Ca6AsP2I3 (C2/m) / ML-r²SCAN+rVV10 / predicted band gap 1.87 eV
RhGa/6H-SiC(000-1) Schottky contact / ML-r²SCAN with HSE06 band edges (remark: this method failed a lab check) / electron barrier height 1.25 eV